Surrogate-model predictions

With ML-HSE06, we obtain for Ag at a Si site next to a Mg atom occupying a Si site in 4H-SiC (P63mc) (remark: shallow levels aren't counted) a -1/-2 ionization level above the VBM of 1.22 eV.